Machine-learning estimates for materials that may not exist:

According to ML-r²SCAN+rVV10, monolayer ZrNCl in contact with graphite has a unrelaxed work of separation of 0.3 J/m².
At the ML-r²SCAN+rVV10 level, monolayer ZrS3 in contact with MoSi2(110) shows a unrelaxed work of separation of 1.5 J/m².
According to ML-r²SCAN+rVV10, monolayer MoSSe (S side down) in contact with Ti(0001) has a unrelaxed work of separation of 3.1 J/m².
According to ML-r²SCAN+rVV10, monolayer h-BN in contact with TiC(100) has a unrelaxed work of separation of 0.4 J/m².
At the ML-r²SCAN+rVV10 level, monolayer MoSe2 in contact with PdTe2 shows a unrelaxed work of separation of 0.3 J/m².
At the ML-r²SCAN+rVV10 level, monolayer Bi2Te3 on Sn(101) shows a unrelaxed work of separation of 0.4 J/m².
According to ML-r²SCAN+rVV10, monolayer WS2 in contact with Hf(0001) has a unrelaxed work of separation of 2.6 J/m².
At the ML-r²SCAN+rVV10 level, monolayer MoTe2 in contact with NiTe2 shows a unrelaxed work of separation of 0.3 J/m².
According to ML-r²SCAN+rVV10, monolayer MoS2 in contact with Mo(100) has a unrelaxed work of separation of 2.7 J/m².
At the ML-r²SCAN+rVV10 level, monolayer h-BN in contact with Co(0001) shows a unrelaxed work of separation of 0.9 J/m².
According to ML-r²SCAN+rVV10, monolayer MoSi2N4 in contact with MoSi2(110) has a unrelaxed work of separation of 0.4 J/m².
According to ML-r²SCAN+rVV10, monolayer WSSe (Se side down) in contact with In(001) has a unrelaxed work of separation of 0.4 J/m².
According to ML-r²SCAN+rVV10, monolayer MoSSe (S side down) on Mg(10-10) has a unrelaxed work of separation of 0.7 J/m².
At the ML-r²SCAN+rVV10 level, monolayer SnO in contact with Ga(010) shows a unrelaxed work of separation of 1.0 J/m².
According to ML-r²SCAN+rVV10, monolayer Sb2Te3 in contact with ZrSiSe has a unrelaxed work of separation of 0.3 J/m².
According to ML-r²SCAN+rVV10, monolayer BiOI in contact with Ti(10-11) has a unrelaxed work of separation of 1.4 J/m².
According to ML-r²SCAN+rVV10, monolayer MoTe2 in contact with Ag(110) has a unrelaxed work of separation of 0.8 J/m².
According to ML-r²SCAN+rVV10, monolayer HfS2 in contact with RuAl(110) has a unrelaxed work of separation of 1.6 J/m².
According to ML-r²SCAN+rVV10, monolayer HfS2 in contact with Al(110) has a unrelaxed work of separation of 0.7 J/m².
At the ML-r²SCAN+rVV10 level, monolayer ZrS3 in contact with Pt(110) shows a unrelaxed work of separation of 2.3 J/m².
At the ML-r²SCAN+rVV10 level, monolayer WS2 in contact with Os(10-10) shows a unrelaxed work of separation of 1.6 J/m².
According to ML-r²SCAN+rVV10, monolayer BiOBr in contact with Bi(01-12) has a unrelaxed work of separation of 0.3 J/m².
According to ML-r²SCAN+rVV10, monolayer WSSe (Se side down) in contact with Cu(110) has a unrelaxed work of separation of 0.9 J/m².
According to ML-r²SCAN+rVV10, monolayer MoSe2 in contact with Tl(10-10) has a unrelaxed work of separation of 0.4 J/m².